Estimates, from a fitted model

# ML-estimated highest Γ-point phonon frequency [cm⁻¹]; ML-estimated Debye temperature θ_D [kelvins]; ML-estimated Young modulus [GPa]; ML-estimated point of fusion [kelvin]
K₂Li₂Mn₃V₂O₁₀ 911 410 79 1300
BaMnIrO₆ 707 300 92 1400
Li2Mn3GaSe8 317 220 42.6 1000
GeC₀.₉₉₅N₀.₀₀₅ 794 740 360 2000
LaEu₂PO₇ 907 390 151 2000
Bi4Te2.6Se3S0.4I0.011 190 170 47.6 910
Sr₂Fe₀.₅₉Ni₀.₄₁TeO₆ 759 420 152 1700
RbCaHCO₃ 2427 340 52 1100
Mo0.4Ge0.6Se2 359 210 47.8 1000
Cd₄SnTeSe₅ 227 170 38.5 1200
Os₀.₉Cr₀.₁Sb₂ 250 290 181 1500
Br6Cs2Re 234 110 16.5 910
MoPO₄ 1118 470 132 1300
BiCo₀.₁₂Ni₀.₈₈O₃ 600 340 133 1300
Sr₂Ti₂GeSiO₁₀ 990 490 150 1600
Li₂CuAg₁₂Te₅O₂₃ 742 260 66 1000
YbPCIBr₃ 868 120 20.2 670
ErV₀.₉₅Mn₀.₀₅O₄ 892 420 142 2000
HfGeN2 686 410 224 1900
V₃Rh₅Si₂ 365 420 263 1800
TiFeBi0.83Sm0.17PbO6 712 330 120 1300
TbSBr 299 200 42.9 1500
Eu₂V₄Pb₃O₁₆ 938 310 89 1400
Nd₂(MoO₄)₃ 941 320 73 1400